Formula, Symmetry, Case, Method, Remark, Result
GeVF₆ (100) surface, "Fm3̄m, #225", -, ML-r2SCAN+U, -, surface formation energy 0.46 J m-2
HfInGa5, P4/mmm, (112) surface, ML-RPBE, -, DFT-RPBE adsorption energy E_ads of H 0.12 eV
Pd₂Te, "Pnma, #62", -, ML-GGA-PBEsol, -, resistivity ρ at 300 K 48 μΩ-cm
Pd₂Be, "I4/mmm, #139", -, ML-r²SCAN, -, resistivity ρ at 300 K 3.28 μΩ-cm
tetragonal LaOCl(001)/cubic Ge(111), -, -, ML-r2SCAN+rVV10, this method failed a lab check, work of separation (WoS) 0.39 J m-2
Rb2K2HgP2, R-3m, "(10-11) surface, from the bulk band edges", ML-HSE06, -, ionisation energy 2.39 eV
Zn2TiO4, Pnma, interstitial O, ML-r2SCAN with HSE06 band edges, further charges may be stable, acceptor ionization energy (0/1-) 2.62 eV
amorphous Al60Hf31Y9 oxide, -, -, ML-r2SCAN+rVV10, a learned potential made the glass, modulus of elasticity in tension 148 GPa
glassy Se₄₁Te₂₆Sb₂₄Si₉, -, -, ML-r2SCAN with HSE06's shift, a learned potential made the glass; this method failed a lab check, estimated Tauc gap 1.14 eV
I4/mmm In(101) on C2/c Pd5B2(100), -, -, ML-r2SCAN+rVV10, this method failed a lab check, work of separation (WoS) 2.58 J m-2
ML phosphorene/CoSi₂(110), -, -, ML-r2SCAN+rVV10 with HSE06 band edges, this method failed a lab check, n-SBH 0.58 eV
ML HfSe₂/RhTe₂, -, -, ML-r2SCAN+rVV10 with HSE06 band edges, this method failed a lab check, n-SBH 0.33 eV
Mg2CdS3, Fdd2, Mg on Cd's site, ML-r2SCAN with HSE06 band edges, further charges may be stable, (1+/0) charge transition level above the VBM 0.10 eV
Im-3m Mo(100) on P21/m Bi2In4S9(001), -, -, ML-r2SCAN+rVV10 with HSE06 band edges, this method failed a lab check, n-SBH 0.42 eV
Ca₂Pd(PO₄)₂ (111̄) surface, "C2/m, #12", from the bulk band edges, ML-HSE06, -, ionisation energy 6.69 eV
CoAl(110) on ZnGa2O4(001) (spinel structure), -, -, ML-r2SCAN+rVV10 with HSE06 band edges, -, n-SBH 0.67 eV